Learned estimates of DFT results for possibly hypothetical materials (not calculations).

crystal; symmetry; case; method; remark; result
ZnTe/Hg0.25Mg0.75Te on ZnTe(001); -; -; ML-HSE06 with spin–orbit coupling; this method failed a lab check; valence band lineup (first layer measured from the second layer) 0.21 eV
AgRhSnS₄; Imma; -; ML-DFT-r2SCAN; -; static dielectric constant 13.2
In₀.₁₂₅Ga₀.₈₇₅As₀.₅P₀.₅/In₀.₈₇₅Al₀.₁₂₅As interface on a (001) ZnSe substrate; -; -; ML-HSE06 with spin–orbit coupling; this method failed a lab check; valence band lineup (first layer measured from the second layer) -0.42 eV
C₃₆H₄₄; P1̄; -; ML-r²SCAN+rVV10; -; effective mass (holes) 4.6 m_e
Zn9Ge8Ta2O30; R3; -; ML-DFT-r2SCAN; -; compression modulus 181 GPa
ordered Zr₂In₀.₅Ga₀.₅N; P6̄m2; -; ML-DFT-r2SCAN; -; enthalpy of formation -1.25 eV/atom
crystalline V₃Ag on an a-ZrO₂ substrate, with 4.5 O/nm² at the interface; -; -; ML-DFT-r2SCAN; a learned potential made the glass; ideal work of separation with unrelaxed surfaces 3.16 J/m2
gallium(II) sulfide monolayer/yttrium(0001); -; -; ML-r²SCAN+rVV10 with HSE06 band edges; this method failed a lab check; φBn 1.59 eV
FrRb3SrTl4Br10; P-1; -; ML-r²SCAN+rVV10; -; estimated electronic band gap 3.81 eV
ZnAl₂O₄; Fd3̄m; Cl substitutional on O; ML-r²SCAN with HSE06 band edges; further charges may be stable; ε(+/0) − Ev 5.83 eV
Li₉Pa₃V₄O₁₆; P1; -; ML-DFT-r2SCAN; -; enthalpy of formation -2.71 eV/atom
Pm3̄m Sr₃SnO(100)/I4̄2d magnesium germanium arsenide (001) interface, fit 2; -; -; ML-r²SCAN+rVV10; this method failed a lab check; separation work 1.87 J/m2